Surrogate-model predictions

crystal & method & remark & result \\
\hline
Os(0001) on Ta-ended Ta2AlC(0001) (211 MAX structure) & surrogate r2SCAN+rVV10 & this method has passed no lab check, and failed one on pairs that react & separation work 6.06 J/m² \\
cubic SrZrO$_3$(110) covered by orthorhombic W$_2$C(010) & surrogate r2SCAN+rVV10 & this method failed a lab check: work of separation & ideal work of separation (W$_{sep}$) 2.31 J/m² \\
Fm-3m NiSi2(110) on I-4 ZnGa2Se4(100) & surrogate r2SCAN+rVV10 & this method failed a lab check: work of separation & ideal work of separation (W$_{sep}$) 0.39 J/m² \\
P-6m2 TaN(10-11) on P63/mmc Zr(10-10) & surrogate r2SCAN+rVV10 & - & ideal work of separation (W$_{sep}$) 4.1 J/m² \\
rhombohedral SmSI(0001) covered by cubic Pt(110) & surrogate r2SCAN+rVV10 & this method failed a lab check: work of separation & ideal work of separation (W$_{sep}$) 0.76 J/m² \\
cubic LiBr(100) covered by rhombohedral HgIn(01$\bar{1}$2) & surrogate r2SCAN+rVV10 & this method failed a lab check: work of separation & ideal work of separation (W$_{sep}$) 0.34 J/m² \\
Ibam Ba2ZnSb2(011) on Cmm2 V2MoO8(010) & surrogate r2SCAN+rVV10 & - & ideal work of separation (W$_{sep}$) 1.41 J/m² \\
orthorhombic BaSi$_2$O$_5$(100) covered by orthorhombic V$_6$Si$_5$(010) & surrogate r2SCAN+rVV10 & this method failed a lab check: work of separation & ideal work of separation (W$_{sep}$) 1.01 J/m² \\
cubic Nb$_3$Ge(110) covered by hexagonal MoP(10$\bar{1}$1) & surrogate r2SCAN+rVV10 & - & ideal work of separation (W$_{sep}$) 4.5 J/m² \\
trigonal ZrS$_2$(0001) covered by hexagonal MoS$_2$(0001) & surrogate r2SCAN+rVV10 & - & ideal work of separation (W$_{sep}$) 0.29 J/m² \\
cubic Ac(111) covered by orthorhombic Ru$_2$Si(001) & surrogate r2SCAN+rVV10 & - & ideal work of separation (W$_{sep}$) 3.28 J/m² \\
CuZn(110)/Y-terminated aluminium diboride-type YB$_2$(11$\bar{2}$1) interface & surrogate r2SCAN+rVV10 & this method has passed no lab check, and failed one on pairs that react & separation work 2.08 J/m² \\
tetragonal Sn(110) covered by orthorhombic Ir$_2$Si(100) & surrogate r2SCAN+rVV10 & - & ideal work of separation (W$_{sep}$) 2.99 J/m² \\
orthorhombic Ag$_3$Sn(001) covered by tetragonal Sn(101) & surrogate r2SCAN+rVV10 & - & ideal work of separation (W$_{sep}$) 1.21 J/m² \\
Fm-3m Rh2P(111) on Pmn21 Ag3AsS4(010) & surrogate r2SCAN+rVV10 & this method failed a lab check: work of separation & ideal work of separation (W$_{sep}$) 1.36 J/m² \\
cubic ZnFe$_2$O$_4$(111) covered by tetragonal PtS(110) & surrogate r2SCAN+rVV10 & - & ideal work of separation (W$_{sep}$) 1.4 J/m² \\
rhombohedral Ba$_2$BiSbO$_6$(10$\bar{1}$1) covered by tetragonal Mg$_2$NF(100) & surrogate r2SCAN+rVV10 & - & ideal work of separation (W$_{sep}$) 0.94 J/m² \\
Re(0001) on RhSi(110) (FeSi structure) & surrogate r2SCAN+rVV10 & this method has passed no lab check, and failed one on pairs that react & separation work 3.81 J/m² \\
rhombohedral Ba$_3$V$_2$O$_8$(01$\bar{1}$2) covered by hexagonal Ta$_2$AlC(0001) & surrogate r2SCAN+rVV10 & this method failed a lab check: work of separation & ideal work of separation (W$_{sep}$) 1.11 J/m² \\
Au(001)/berlinite-type GaPO$_4$(01$\bar{1}$2) interface & surrogate r2SCAN+rVV10 & this method failed a lab check: a work of adhesion's change between two substrates & separation work 0.63 J/m² \\
R-3 Ba2BiSbO6(01-12) on F-43m InAs(100) & surrogate r2SCAN+rVV10 & - & ideal work of separation (W$_{sep}$) 1.02 J/m² \\
cubic CaTe(100) covered by monoclinic BiVO$_4$(010) & surrogate r2SCAN+rVV10 & - & ideal work of separation (W$_{sep}$) 0.64 J/m² \\
orthorhombic SrHfO$_3$(010) covered by tetragonal Ba$_2$CaWO$_6$(110) & surrogate r2SCAN+rVV10 & - & ideal work of separation (W$_{sep}$) 2.76 J/m² \\
tetragonal MgH$_2$(101) covered by W(100) (Im$\bar{3}$m) & surrogate r2SCAN+rVV10 & this method failed a lab check: work of separation & ideal work of separation (W$_{sep}$) 2.73 J/m² \\